## rhombohedral BaPd₂PtIn₄ in R3̄m
ML-DFT-r2SCAN results
plasma frequency: 4.87 eV

## Na2Ag3Pd20Se2S3 in Cmmm
ML-DFT-r2SCAN results
plasma frequency: 2.67 eV

## Mn3Cu6SiPo4Au4 in P2/m
ML-DFT-r2SCAN results
plasma frequency: 2.95 eV

## tetragonal Ni₃Pt₄ in I4̄m2
ML-DFT-r2SCAN results
plasma frequency: 4.88 eV

## tetragonal Y₂MnCu₃Ga₄ in P4̄m2
ML-DFT-r2SCAN results
plasma frequency: 4.04 eV

## monoclinic LaCo₂Sn₂ in C2/m
ML-DFT-r2SCAN results
plasma frequency: 2.20 eV

## orthorhombic Dy₂Ir₃Rh₅ in Ibam
ML-DFT-r2SCAN results
plasma frequency: 2.88 eV

## orthorhombic Ga₃Pd₂Ag₉ in Immm
ML-DFT-r2SCAN results
plasma frequency: 6.01 eV